| compound | symmetry | method | reflectance (550 nm) [%] |
|---|---|---|---|
| strontium zinc selenide SrZn2Se2 | I4/mmm | ML-r2SCAN+rVV10 | 24 |
| lithium nickel silicide LiNiSi2 | Cmcm | ML-r2SCAN | 47 |
| La6SbP2S3 | C2/m | ML-r2SCAN+rVV10 | 26 |
| BaCaAl2In intermetallic | P-4m2 | ML-r2SCAN | 53 |
| LaHfMgSi8 | P4/mmm | ML-r2SCAN | 62 |
| Ag4Yb5Ga intermetallic | C2/m | ML-r2SCAN | 61 |
| TaNi4Ir intermetallic | F-43m | ML-r2SCAN | 59 |
| YSiSc6 | P-1 | ML-r2SCAN | 50 |
| scandium platinum arsenide Sc2PtAs | Cmcm | ML-r2SCAN | 47 |
| Ca3Co6Ni2Ge6Rh3 | Pnma | ML-r2SCAN | 54 |
| CoAl5 | R-3c | ML-r2SCAN | 62 |
| Zr2SnGa3 intermetallic | P-4m2 | ML-r2SCAN | 53 |